Surrogate-model predictions

compound; space group; system; theory; migration barrier [eV]
zinc-blende BAs; -; diffusion of interstitial Pt, q=0; estimated HSE06 hybrid DFT; 1.15
zinc-blende ZnTe; -; diffusion of interstitial Pt, q=0; ML-predicted r2SCAN meta-GGA; 0.63
diamond-cubic Si; -; vacancy-assisted diffusion of substitutional As on Si sites, q=+1; ML-r2SCAN meta-GGA; 1.13
orthorhombic Si2N2O; -; diffusion of interstitial Ga, q=+3; ML-HSE06 hybrid DFT; 0.72
bcc Ta; -; vacancy-assisted diffusion of substitutional C on Ta sites; surrogate r2SCAN meta-GGA; 1.58
zinc-blende GaP; -; diffusion of interstitial Ge, q=+4; ML-estimated HSE06 hybrid DFT; 1.98
ZnO; P63mc; Ni migration by the interstitial mechanism, wurtzite, charge 0; ML-estimated r2SCAN meta-GGA; 0.7
garnet Y3Al5O12; -; diffusion of interstitial In, q=+3; estimated r2SCAN meta-GGA; 1.05
zinc-blende ZnS; -; diffusion of interstitial Br, q=+1; estimated r2SCAN meta-GGA; 0.65
rutile GeO2; -; vacancy-assisted diffusion of substitutional Cu on Ge sites, q=-6; estimated r2SCAN meta-GGA; 2.24
corundum Al2O3; -; vacancy-assisted diffusion of substitutional Zn on Al sites, q=-3; ML-estimated r2SCAN meta-GGA; 2.43
α-quartz SiO2; -; diffusion of interstitial N, q=+1; surrogate r2SCAN meta-GGA; 1.36